Estimates for ideal, clean interfaces

ML-predicted r²SCAN+rVV10 run on Fm-3m Rh(100) on P63/mmc ScTe(10-11) finished: interface separation energy = 3.8 J/m^2
ML-predicted r²SCAN+rVV10 run on Sr(111)/Ta3N5(011) (pseudobrookite structure) (remark: this method failed its lab check) finished: work of interfacial separation per unit area = 2.1 J/m^2
ML-predicted r²SCAN+rVV10 run on PrPt2(110) [Fd-3m] deposited on Hf5Ge3(10-10) [P63/mcm] finished: interface separation energy = 4.2 J/m^2
ML-predicted r²SCAN+rVV10 run on CrB(010) [Cmcm] deposited on CaS(100) [Fm-3m] (remark: this method failed a lab check: work of separation) finished: interface separation energy = 1.4 J/m^2